compound; space group; case; method; remark; result
La2Co2Zn; P63/mmc; -; ML-DFT-r2SCAN; -; ρλ product along the best axis 21.5 ×10⁻¹⁶ Ω m²
TaNi3(010) [Pmmn] on top of GaAs(110) [F-43m]; -; -; ML-r2SCAN+rVV10 with HSE06 band edges; this method failed a lab check; p-type Schottky barrier height 0.62 eV
Pb4O2(SeO4)(OH)2; P-1; -; ML-r2SCAN+rVV10; -; energy separation ΔE to the next valence band 0.138 eV
Li3PO4(110)/Sb(0001) interface; -; -; ML-r2SCAN+rVV10; this method failed a lab check; adhesion work (no more than twice the surface energy of the metal) 0.229 J/m²
KLa2AgS4; Cmcm; -; ML-r2SCAN+rVV10; -; total magnetic moment per atom 0.000 μB/atom
Cs3ZrVMoO9; P1; -; ML-DFT-r2SCAN; -; average energy of the polar longitudinal-optic modes 34.0 meV
Ni(001) on ScB2(10−11) (aluminium diboride structure); -; -; ML-r2SCAN+rVV10; this method failed a lab check; adhesion work (no more than twice the surface energy of the metal) 4.22 J/m²
La2Sc3Zn4In; P-4m2; -; ML-DFT-r2SCAN; -; elastic constant C12 45 GPa
Ca2MgCu4Si3; P-4m2; -; ML-DFT-r2SCAN; -; intensity reflection coefficient at 550 nm 50.8 %
Ga4SiSb2Se; I-42m; at 300 K; ML-r2SCAN+rVV10; -; median phonon scattering time for heat-carrying modes 46 ps
YBiCS5; Pbca; -; ML-DFT-r2SCAN; -; estimated Eg^SOC 1.83 eV
Ta2Nb3As5O25; C2/c; at 300 K; ML-DFT-r2SCAN; -; median speed of heat-carrying phonons 2.68 km/s